| formula | symmetry | functional | m*_DOS,h [m0] |
|---|---|---|---|
| trigonal AgTa(VO₄)₂ | P3̄m1, No. 164 | ML-r2SCAN meta-GGA | 14.1 |
| MoW7O24 | Pc | ML-r2SCAN meta-GGA | 5.8 |
| orthorhombic FrK₄Cl₅ (francium potassium chloride) | Immm, No. 71 | ML-r²SCAN+rVV10 | 5.7 |
| monoclinic Li₂Mg₂Se₃ (lithium magnesium selenide) | P2₁/c, No. 14 | ML-r2SCAN meta-GGA | 2.28 |